## rhombohedral KTi(SeO3)(SeO4) (No. 166)
ML-hybrid DFT (HSE06) results
electronic part of the relative permittivity (ε_el): 3.4

## amorphous Te58Al42 oxide
ML-r2SCAN+rVV10 results
remark: a learned potential made the glass
Young's modulus of elasticity: 61 GPa

## monoclinic HgCd2S3 (No. 9), lanthanum at the mercury position
ML-r2SCAN+rVV10 with HSE06 band edges results
remark: further charges may be stable
transition level ε(0/+1) measured from the VBM: 1.5 eV

## rhombohedral NiMoF6 (No. 148)
ML-hybrid DFT (HSE06) results
electronic part of the relative permittivity (ε_el): 2.5

## R3m MoS2(0001) covered by Pnnm InS(010)
ML-r2SCAN+rVV10 results
remark: this method failed a lab check
separation work: 0.2 J/m^2

## SiO2/HfO2 (amorphous, oxide dipole layer with W/Y = 75/25)
ML-DFT (r2SCAN) results
remark: a learned potential made the glass; this method failed a lab check; the HfO2 is largely crystalline
threshold voltage shift: -0.22 V

## rhombohedral Pb8Te (No. 166)
ML-DFT (r2SCAN) results
modulus of rigidity (G): 13 GPa

## ZrC(001)/Cr(110) interface
ML-r2SCAN+rVV10 results
remark: this method failed a lab check
ideal work of separation (W_sep): 3.0 J/m^2

## CdS0.125Se0.875/In0.25Al0.75P0.5Sb0.5 heterostructure grown on GaSb(001)
ML-HSE06 with spin–orbit coupling results
remark: this method failed a lab check
CBO (In0.25Al0.75P0.5Sb0.5 − CdS0.125Se0.875): 0.8 eV

## rhombohedral ScCuAu4Al2 (No. 166)
ML-DFT (r2SCAN) results
estimated bandgap: 0.0 eV

## cubic Sn4Ir7Pb6 (No. 229), (211) facet
ML-DFT (r2SCAN) results
work function Φ: 4.2 eV

## a-Si30Ti7.5O37.5N25
an ML model of a learned potential results
ρ_mass: 2.8 g/cm³